Estimated by a model fitted to DFT

ML-predicted HSE06 gives C(i) in the -2 charge state in germanium an energy barrier for diffusion (excluding formation) of 0.75 eV.